Properties predicted by machine learning for materials that may not exist (not calculations)

ML-r²SCAN gives BaNdCuTiO₆ (Pmma, #51) a hole mass of 0.86 m_e.
ML-r2SCAN+rVV10 with HSE06 band edges gives Ir(111) on LaInO3(010) (orthorhombic perovskite structure) an electron barrier of 2.16 eV.
ML-r²SCAN gives NdPt₂B (Pmmm, #47) (remark: 4f levels left out) a predicted band gap of 0.00 eV.
ML-r²SCAN gives SmCu₃Mn₄O₁₂ (Im3̄, #204) (remark: 4f levels left out) a predicted band gap of 0.00 eV.
ML-r2SCAN+rVV10 predicts that Cd₇AgHg₄Ge₄Te₈S₈ (P1, #1) has a predicted band gap of 0.00 eV.
ML-r2SCAN+rVV10 predicts that amorphous Si44Al30Fe26 oxynitride with 45% N (remark: a learned potential made the glass) has a Young's modulus of 154 GPa.
ML-r2SCAN+U and HSE06 gives Ba₄Mn₃O₇(BO₃) (Amm2, #38) an electronic permittivity of 4.15.
ML-r2SCAN with HSE06's shift predicts that amorphous Ga₆₇P₅Te₂₈ (remark: a learned potential made the glass; this method failed a lab check) has a predicted Tauc gap of 0.71 eV.